Machine-learning estimates for real and hypothetical materials (not calculations)

## La2GaTe in Fm-3m, (311)-oriented surface
ML-DFT (r2SCAN) results
work function φ: 2.95 eV

## PoW2O8 in C2/c
ML-r2SCAN+U results
shear modulus G: 37.2 GPa